1. Si0.96875Sn0.03125/Si0.0625Ge0.9375 on Si0.28125Ge0.71875(001): ML-HSE06 + SOC (remark: this method failed a lab check) valence band lineup (Si0.96875Sn0.03125 measured from Si0.0625Ge0.9375) -0.57 eV
2. BaPa2O6 (No. 162): ML-G0W0 with spin-orbit coupling estimated Eg 5.90 eV
3. chalcopyrite CaGeN2(110) contacted by titanium disilicide (111) (Fddd): ML-r2SCAN+rVV10 with HSE06 band edges (remark: this method failed a lab check) n-type Schottky barrier height 1.81 eV
4. YPtCu4 (F-43m): ML-r2SCAN elastic shear modulus 48.1 GPa
5. tetragonal Zr2Ni(211)/hexagonal Zr5Ge3(0001): ML-r2SCAN+rVV10 (remark: this method failed a lab check) interfacial work of separation 3.78 J m-2
6. KNa4TaO5 (No. 12): ML-r2SCAN electron effective mass 0.54 m₀
7. Rb3In3Si2S10 (P63): ML-r2SCAN+rVV10 effective mass of a hole (m*h) 5.8 m₀
8. Li4SrAs2 (R-3m): ML-HSE06 ε∞ 7.04
9. C16H11NOS2 (No. 164): ML-HSE06 ε∞ 3.30
10. a-GeO2-MgO-Nb2O5-SiO2 (molar ratio 40.7:37.4:9.9:12.1): ML-r2SCAN+rVV10 (remark: a learned potential made the glass) formation energy -2.46 eV per atom
11. hexagonal titanium(10-10)/cubic barium selenide (100): ML-r2SCAN+rVV10 (remark: this method failed a lab check) interfacial work of separation 1.29 J m-2
12. InAs0.5625P0.4375/Al0.25Ga0.75As0.0625Sb0.9375 interface, coherently strained to (110)-oriented InP: ML-HSE06 + SOC (remark: this method failed a lab check) valence band lineup (InAs0.5625P0.4375 measured from Al0.25Ga0.75As0.0625Sb0.9375) -0.79 eV
13. (101) SrLaY2Ru surface (No. 123): ML-r2SCAN E_surf 0.80 J m-2
14. YAl3Si2Te6Ru (No. 71): ML-r2SCAN ΔHf -0.52 eV per atom
15. Co5O8 (C2/m), (100) surface, from the bulk band edges: ML-r2SCAN+U ionisation energy 5.92 eV
16. monoclinic Bi2Se3O10(110) covered by rhombohedral antimony telluride (0001): ML-r2SCAN+rVV10 with HSE06 band edges valence band lineup (Sb2Te3 measured from Bi2Se3O10) 3.22 eV